README: all listed values are machine-learned estimates of what the stated method would give and should not be cited as calculations or measurements. Some random noise has been added.

This section concerns arsenic substituting for Si at the buried interface of ScP-covered Si(100) (remark: an idealized interface), whose segregation energy per atom (most stable interface position minus a position inside the semiconductor) in surrogate r²SCAN is 0.25 eV.
For reference, the surrogate r²SCAN segregation energy (energy change on moving the dopant from inside the semiconductor to its most stable interface site) for the manganese interstitial at the interface of Ge(100) with an overlayer of TaMoN (remark: an idealized interface) is about -3.27 eV.
Note that the surrogate r²SCAN interface segregation energy (referenced to the dopant inside the semiconductor, negative if the best interface site attracts it) for indium at a site normally held by Si at the interface of Mg on Si(100) (remark: an idealized interface) is -1.8 eV.
For a system consisting of one vanadium atom in an interstitial position bound to a cluster of two Ga substituted next to a vacancy in diamond cubic Si (Fd-3m, No. 227) (remark: all defects neutral), the surrogate HSE incremental interstitial binding energy is about 2.49 eV.
What does surrogate r2SCAN+rVV10 give for the relaxed separation work (lower of the values for leaving the impurity on the film or on the substrate) of a layer of Ag(111) on a substrate of Pd$_{2}$Si(11$\bar{2}$1) (Fe2P type) with a sheet density of 7.5e14 nitrogen atoms per cm² sandwiched between them (remark: this method has passed no lab check, and failed one on pairs that react)? about 1.34 J m-2.
For the vacancy-centred B2V cluster in silicon-I after capturing an extra oxygen atom between lattice sites, the surrogate HSE interstitial binding energy (relative to the existing neutral cluster and a distant neutral interstitial, positive if bound) is about 2.86 eV.
The surrogate r²SCAN number for the segregation energy (final minus initial energy as the dopant leaves the semiconductor interior for the best interface site) of the tin-on-Si substitution at the a-Y$_{2}$Zr$_{2}$O$_{7}$/Si$_{3}$Ge(001) interface (remark: an idealized interface; a learned potential made the glass) is -0.2 eV.
Within surrogate r²SCAN, the segregation energy per dopant atom for the sodium interstitial at an interface site in the GdSi/Ge(110) stack (remark: an idealized interface) comes to -1.84 eV.
